Predictions of a model fitted to DFT for real and hypothetical materials (not first-principles results):

With ML-DFT-r2SCAN, we obtain for a stack with a mixed oxide of tellurium (50%) and vanadium (50%) between amorphous SiO2 and amorphous HfO2 (remark: a learned potential made the glass; this method failed a lab check; the HfO2 is largely crystalline) a ΔV_th of -0.66 V.
With ML-DFT-r2SCAN, we obtain for amorphous SiO2/HfO2 with an oxide layer of 75% Ta and 25% La (remark: a learned potential made the glass; this method failed a lab check; the HfO2 is largely crystalline) a ΔV_th of -0.26 V.